hexagonal La(0001) grown on orthorhombic PdF₄(100); ML-r²SCAN+rVV10 (remark: this method failed a lab check); W_sep 6.83 J/m²